Estimated by a model fitted to DFT

When Sn(100) on CaZrO3(100) is calculated with ML-estimated r2SCAN+rVV10 (remark: this method failed a lab check: work of separation), the ideal work of separation (W_sep) is 0.8 J/m^2.
When AlGa3N4(010) [wurtzite (11-20)] on Bi2SiO5(100) is calculated with ML-estimated r2SCAN+rVV10, the ideal work of separation (W_sep) is 2.6 J/m^2.
We ran ML-estimated r2SCAN+rVV10 on V3Sb(110) on Al(111) and found that its ideal work of separation (W_sep) is 4.6 J/m^2.
We ran ML-estimated r2SCAN+rVV10 on SiSe2(010) on KH(100) and found that its ideal work of separation (W_sep) is 0.2 J/m^2.
When Pr2O2S(01-11) on Zr3GeO8(101) is calculated with ML-estimated r2SCAN+rVV10, the ideal work of separation (W_sep) is 1.6 J/m^2.
We ran ML-estimated r2SCAN+rVV10 on Cr3C2(001) on ScRh3(100) and found that its ideal work of separation (W_sep) is 5.6 J/m^2.
When I41md NbAs(101) on P63/mmc Ti2GaC(0001) is calculated with ML-estimated r2SCAN+rVV10, the ideal work of separation (W_sep) is 3.8 J/m^2.
When ScB12(110) on Y2MoO6(010) is calculated with ML-estimated r2SCAN+rVV10 (remark: this method failed a lab check: work of separation), the ideal work of separation (W_sep) is 2.4 J/m^2.